These calculated values have been blurred a little, so none is exact

We ran approximate DFT (r2SCAN) on K_i diffusion in 4H-SiC (1+ charge state) (remark: r2SCAN's barrier changed by -0.42 eV from the smaller supercell to the larger, so it may not be converged in the cell's size; At the highest saddle the closed shell isn't the lowest electronic state) and found that its barrier to migration along the (0 0 1) plane is 1.79 eV.